YTiO$_{2}$N in #24; ML-HSE06; electronic dielectric constant 6.16
Mg3PCl3 in P321; ML-HSE06; electronic dielectric constant 3.69
C12H16F4O4 in C2; ML-HSE06; electronic dielectric constant 2.34
Ga$_{4}$GeSb$_{2}$As$_{3}$ in #2; ML-HSE06; electronic dielectric constant 12.9
Ca2GeO4 in Pnma; ML-HSE06; electronic dielectric constant 2.87
BaMnS$_{3}$ in #140; ML-r²SCAN; high-frequency dielectric constant ε$_{∞}$ (r2SCAN) 11.9
ZrGeTeO6 in P312; ML-HSE06; electronic dielectric constant 4.76
AcHfTaO$_{6}$ in #149; ML-r²SCAN; electronic dielectric constant 3.96